Surrogate-model predictions

With surrogate r2SCAN+rVV10, we obtain for a CsAuCl3(001) [I4/mmm]/silica(100) [I-42d] stack a work of separation of 0.69 J/m².
With surrogate r2SCAN+rVV10, we obtain for a dititanium oxide (01-11) [P-3m1]/tin(100) [I41/amd] stack a work of separation of 2.12 J/m².
With surrogate r2SCAN+rVV10, we obtain for Pn-3m Ag2O(100) on P42/mnm SnO2(110) a work of separation of 1.42 J/m².
With surrogate r2SCAN+rVV10, we obtain for Fd-3m LaRu2(111) on Fm-3m Li3Sb(111) (remark: this method failed a lab check: work of separation) a work of separation of 1.61 J/m².
Calculations on a Ti3AlN(111) [Pm-3m]/niobium digermanide (0001) [P6222] stack with surrogate r2SCAN+rVV10 yield a work of separation of 4.33 J/m².
Calculations on a FeAl6(100) [Cmcm]/lead(100) [Fm-3m] stack with surrogate r2SCAN+rVV10 yield a work of separation of 1.15 J/m².
With surrogate r2SCAN+rVV10, we obtain for an YPd3(110) [Pm-3m]/BaCu4S3(011) [Cmcm] stack (remark: this method failed a lab check: work of separation) a work of separation of 1.88 J/m².
Calculations on a zirconium(0001) [P63/mmc]/antimony trisulfide (100) [Pnma] stack with surrogate r2SCAN+rVV10 (remark: this method failed a lab check: work of separation) yield a work of separation of 3.33 J/m².
Calculations on I41/amd YSi2(103) on I41md TaP(103) with surrogate r2SCAN+rVV10 yield a work of separation of 1.98 J/m².
Calculations on an AuSn(10-11) [P63/mmc]/palladium silicide (0001) [P-62m] stack with surrogate r2SCAN+rVV10 yield a work of separation of 2.08 J/m².
With surrogate r2SCAN+rVV10, we obtain for F-43m BeSe(100) on Fm-3m SrO(100) a work of separation of 1.73 J/m².
Calculations on a VFeSb(110) [F-43m]/calcium orthostannate (111) [Pbam] stack with surrogate r2SCAN+rVV10 yield a work of separation of 1.66 J/m².
With surrogate r2SCAN+rVV10, we obtain for a nickel(110) [Fm-3m]/scandium aluminate (100) [Pnma] stack (remark: this method failed a lab check: work of separation) a work of separation of 2.03 J/m².
Calculations on a SrTl(111) [Pm-3m]/zirconia(210) [Pca21] stack with surrogate r2SCAN+rVV10 (remark: this method failed a lab check: work of separation) yield a work of separation of 1.45 J/m².
With surrogate r2SCAN+rVV10, we obtain for a BaNbO3(100) [Pm-3m]/tantalum(111) [Im-3m] stack a work of separation of 3.18 J/m².
Calculations on Fm-3m KI(110) on Cmc21 BaMgF4(010) with surrogate r2SCAN+rVV10 yield a work of separation of 0.35 J/m².
Calculations on P-4m2 AlInAs2(100) [zincblende (110)] on Fm-3m CaTe(100) with surrogate r2SCAN+rVV10 yield a work of separation of 0.34 J/m².
Calculations on a gold(110) [Fm-3m]/strontium zirconate (100) [Pm-3m] stack with surrogate r2SCAN+rVV10 (remark: this method failed a lab check: work of separation) yield a work of separation of 1.3 J/m².
Calculations on Pnma PdSi(111) on P63/mmc Ru(10-10) with surrogate r2SCAN+rVV10 yield a work of separation of 4.58 J/m².
With surrogate r2SCAN+rVV10, we obtain for the calcium(111)/indium oxide (0001) (corundum type) interface (remark: this method failed a lab check: a work of adhesion's change between two substrates) a work of separation of 3.03 J/m².
With surrogate r2SCAN+rVV10, we obtain for a TaMoN(001) [P4/nmm]/lanthanum phosphide (100) [Fm-3m] stack (remark: this method failed a lab check: work of separation) a work of separation of 1.33 J/m².
Calculations on a germanium(110) [Fd-3m]/zinc indium selenide (100) [I-4] stack with surrogate r2SCAN+rVV10 yield a work of separation of 1.02 J/m².
Calculations on a titanium diboride (10-11) [P6/mmm]/cobalt(II) fluoride (100) [P42/mnm] stack with surrogate r2SCAN+rVV10 (remark: this method failed a lab check: work of separation) yield a work of separation of 1.46 J/m².
Calculations on a Zr3Te(110) [I-4]/tungsten(110) [Pm-3n] stack with surrogate r2SCAN+rVV10 yield a work of separation of 5.05 J/m².
With surrogate r2SCAN+rVV10, we obtain for an yttrium tetraboride (100) [P4/mbm]/SrZn2P2(0001) [P-3m1] stack (remark: this method failed a lab check: work of separation) a work of separation of 2.11 J/m².
With surrogate r2SCAN+rVV10, we obtain for a HfIr3(111) [Pm-3m]/copper(100) [Fm-3m] stack a work of separation of 3.91 J/m².
With surrogate r2SCAN+rVV10, we obtain for a palladium diantimonide (100) [Pa-3]/SrPd5(0001) [P6/mmm] stack a work of separation of 2.68 J/m².
Calculations on a zirconium pentatelluride (010) [Cmcm]/CoGa(110) [Pm-3m] stack with surrogate r2SCAN+rVV10 yield a work of separation of 0.92 J/m².
Calculations on a silicon(111) [Fd-3m]/silica(110) [I-42d] stack with surrogate r2SCAN+rVV10 yield a work of separation of 1.97 J/m².
With surrogate r2SCAN+rVV10, we obtain for a LuPd(110) [Pm-3m]/SiC2N4(110) [Pn-3m] stack (remark: this method failed a lab check: work of separation) a work of separation of 0.88 J/m².
Calculations on a LaCd(100) [Pm-3m]/TmIn3(100) [Pm-3m] stack with surrogate r2SCAN+rVV10 yield a work of separation of 2.06 J/m².
With surrogate r2SCAN+rVV10, we obtain for a LaRh(001) [Cmcm]/calcium chromate (101) [I41/amd] stack (remark: this method failed a lab check: work of separation) a work of separation of 2 J/m².